# Learned estimates of DFT results for possibly hypothetical materials

ML-r2SCAN run on Pd2TcVMg3O10 (001) (space group No. 7) finished: VBM depth below vacuum = 5.47 eV
ML-r2SCAN+rVV10 with HSE06 band edges run on 1L GaTe/AuIn2(111) (remark: this method failed a lab check) finished: φBn = 0.59 eV
ML-r2SCAN+rVV10 run on Al4SbAs3 (space group P-43m), (110) surface finished: VBM depth below vacuum = 5.42 eV
ML-r2SCAN+rVV10 with HSE06 band edges run on P42/nmc Zn3P2(100) on R-3m KPrTe2(0001) (remark: 4f levels left out) finished: valence band offset (film relative to the substrate) = 0.04 eV
ML-r2SCAN run on TiTbScO5 (space group No. 8) finished: ΔHf = -3.70 eV atom⁻¹
ML-r2SCAN run on Ir2CuO5 (space group No. 65) finished: ΔHf = -0.77 eV atom⁻¹
an ML model of the study of adsorption in HSE06+D4 (starting from r2SCAN's structures) run on MgNi6Pd (space group P4/mmm), (113) surface finished: adsorption energy of oxygen from HSE06 with the D4 dispersion correction = -0.47 eV
ML-HSE06 run on Al6Ca2O11 (space group No. 164) finished: predicted band-gap energy = 5.63 eV
ML-r2SCAN+rVV10 run on amorphous Ta52Ti28Ga13Hf7 oxide (remark: a learned potential made the glass) finished: density ρ = 6.58 g/cc
ML-HSE06 run on GdCsI4 (space group No. 57) finished: predicted band-gap energy = 3.59 eV
ML-r2SCAN+rVV10 run on Sc4MnSe4 (space group No. 166) finished: compression modulus = 73 GPa
ML-r2SCAN run on RbTl2ScF6 (space group Fm-3m), (100) surface finished: VBM depth below vacuum = 6.89 eV
ML-r2SCAN+rVV10 with HSE06 band edges run on Ag2O(110) [Pn-3m]/BN(100) [F-43m] finished: valence band offset (film relative to the substrate) = 0.32 eV
ML-r2SCAN+rVV10 with HSE06 band edges run on ZnO(0001)A [P6_3mc]/WSe2(0001) [P6_3/mmc], fit 2 finished: valence band offset (film relative to the substrate) = -0.74 eV
ML-r2SCAN+rVV10 with HSE06 band edges run on Gd2O3(110) [Ia-3]/YOF(0001) [R-3m] (remark: 4f levels left out) finished: valence band offset (film relative to the substrate) = 0.79 eV
ML-r2SCAN+rVV10 with HSE06 band edges run on 1L HfS2/Rh(100) (remark: this method failed a lab check) finished: φBn = 0.60 eV
ML-RPBE run on Be2Mo2W (110) (space group No. 127) finished: RPBE adsorption energy of H = -0.80 eV
ML-r2SCAN run on Y6Pd5 (space group I4/mmm) finished: shear elastic modulus = 29.9 GPa
an ML model of the study of a defect (r2SCAN, against HSE06's band edges, with one trapped carrier's self-interaction removed) run on olivine-type Mg2GeS4, point defect Ga_Ge (remark: further charges may be stable) finished: defect formation energy at mid-gap under the most favorable growth conditions = 0.10 eV
ML-r2SCAN+rVV10 run on Pnma Co2Si(100) on P-6m2 WN(10-12) (remark: this method failed a lab check) finished: work of separation = 5.70 J m-2
ML-r2SCAN run on SiO2/HfO2 (amorphous, oxide dipole layer with Bi/Yb = 50/50) (remark: a learned potential made the glass; this method failed a lab check; the HfO2 is largely crystalline) finished: change in threshold voltage = -0.540 V
ML-r2SCAN+rVV10 run on Pb2Tl2Te3 (space group No. 31) finished: hole mass = 0.36 m_0
ML-r2SCAN run on crystalline Hf3CoN4 on amorphous ZrO2 (remark: a learned potential made the glass; this method failed a lab check) finished: metal gate effective work function = 3.62 eV
ML-r2SCAN run on TiK2Tl2Te4 (space group No. 132), point defect V_K^×, K-rich finished: ΔEf = 3.01 eV
ML-r2SCAN run on AlFeSe3 (space group No. 12) finished: compression modulus = 22.2 GPa
ML-HSE06 run on UCs2F6 (331) (space group No. 225), from the bulk band edges finished: VBM depth below vacuum = 5.56 eV
ML-r2SCAN+rVV10 run on C28H26Ge2 (space group P-1) finished: predicted band-gap energy = 3.13 eV
ML-r2SCAN+rVV10 run on Hf2N2S(0001) [P-3m1] on SiO2(10-10) [P3_221] (remark: this method failed a lab check) finished: work of separation = 2.98 J m-2
ML-r2SCAN run on Cs4Sn2O5 (space group P21/c) finished: hole mass = 3.3 m_0
ML-r2SCAN run on NpAgRbTe3 (space group No. 63) finished: electronic contribution to the dielectric constant from r2SCAN = 8.2
ML-r2SCAN with HSE06's shift run on amorphous In53Te47 (remark: a learned potential made the glass; this method failed a lab check) finished: predicted Tauc optical gap = 0.56 eV
ML-r2SCAN with HSE06 band edges run on RuZr3Ba24O31S (space group No. 25), point defect Zr_Ba, in the growth that favours it most (remark: further charges may be stable) finished: formation energy with the Fermi level at midgap = 1.47 eV